ML-r2SCAN+rVV10 gives the MgHf3 (110) surface (Pm-3m) a work function of 3.76 eV.
ML-r2SCAN predicts that the P5NiPd2 (001) surface (P-4m2) has a work function of 5.08 eV.
ML-r2SCAN+rVV10 predicts that the Ta5GeSb2 (101) surface (I4/mcm) has a work function of 4.25 eV.
ML-r2SCAN gives the InTiHf2 (121) surface (P2/m) a work function of 4.24 eV.